Formula	Space group	System	Functional	Ionization energy [eV]
tetragonal NaCuLi₄Sb₂(110) slab	#122	-	ML-r2SCAN+rVV10	3.2
hexagonal magnesium telluride(112̄0) slab	#186	-	ML-r2SCAN+rVV10	6.2
orthorhombic GaInCa₂₁Ba₃F₅₂(121) slab	#62	-	ML-DFT-r2SCAN	5.6
Cs3BeCl5	I4/mcm	(100) surface	ML-DFT-r2SCAN	5.9
ZnS	F-43m	(110) surface	ML-r2SCAN+rVV10	6.3
InSn2SbSe5	R3	(10-11) surface	ML-r2SCAN+rVV10	5.0
NaBi(SeO4)2	C2/m	(10-1) surface	ML-DFT-r2SCAN	7.8
monoclinic Al₇Li₃Ba₃Si₂N₁₂(102) slab	#14	-	ML-DFT-r2SCAN	2.5
cubic perovskite lithium barium fluoride(110) slab	-	-	ML-DFT-r2SCAN	8.2
monoclinic lithium tantalate(001) slab	#12	-	ML-DFT-r2SCAN	6.9
orthorhombic KSi₃As₃(001) slab	#55	-	ML-DFT-r2SCAN	3.5
Cr2O3	R-3c	(01-12) surface	ML-r2SCAN+rVV10	5.2